These notes report only estimates from a machine-learned model of what the named methods would give, not calculations or measurements. Some random noise has been added.

With exchange and correlation described by ML-estimated HSE06, the pair dissociation energy (energy needed to split the neutral pair into isolated neutral defects) for the nearest-neighbour pair of Cr at an interstitial site and the Fe interstitial in Ge (Fd-3m) is 1.92 eV.
For the binding energy (energy released when two neutral defects form a neutral pair) for a single Au atom replacing Si as a nearest neighbour of substitutional La on the Ge site in SiGe, ordered as zinc blende (the real alloy is random), the ML-estimated HSE06 value is 1.7 eV.
In ML-estimated HSE06, the defect binding energy (pair and separate parts all uncharged, positive means bound) associated with silicon with interstitial Al sitting right next to In substituting for Si is 1.8 eV.
Result for the Au-on-Ge substitution with an interstitial Cr atom as its nearest neighbour in SiGe (F-43m), ML-estimated HSE06 level, binding energy (cost of moving the two defects far apart, all species neutral): 1.6 eV.
The ML-estimated HSE06 association energy (energy released on pairing, with all species neutral) for the Be_Si substitutional defect and Pd occupying one Si site side by side in SiGe, ordered as zinc blende (the real alloy is random) is 0.49 eV.
Our ML-estimated HSE06 estimate of the neutral binding energy (referenced to the two isolated neutral defects, positive if pairing is favoured) for the Te-on-Ge substitution paired with the Zn_i defect at nearest-neighbour distance in germanium is about 0.71 eV.
The ML-estimated HSE06 functional places the total association energy (energy released when the vacancy and all dopants come together, all species neutral) for the vacancy-centred Zn2Mg2V cluster in Si at 6.7 eV.
The ML-estimated HSE06 result for the pair stabilization energy (energy saved by combining two neutral defects into a neutral complex) of substitutional Se on the Ge site directly beside an interstitial Hf atom in SiGe, ordered as zinc blende (the real alloy is random) is 1.5 eV.
Entry for the Mn_i defect adjacent to one Hf atom in place of a host Si atom in silicon: ML-estimated HSE06 pair binding strength (energy by which the neutral pair lies below its separate neutral constituents) = about 1.2 eV.
Evaluating the capture energy (drop in energy on adding one neutral interstitial to the neutral cluster) for the complex formed when one Au atom in an interstitial position joins the dopant-decorated vacancy Zn2V in germanium with ML-estimated HSE06 gives about 4.2 eV.
For the nearest-neighbour pair of interstitial Ni and Pd occupying one Si site in silicon, the ML-estimated HSE06 binding energy (neutral pair relative to its separate neutral parts, positive if bound) is 1.7 eV.
Density functional theory with ML-estimated HSE06 puts the neutral complex binding energy for the nearest-neighbour pair of substitutional Ti and S at a site normally held by Ge in germanium at 1.9 eV.
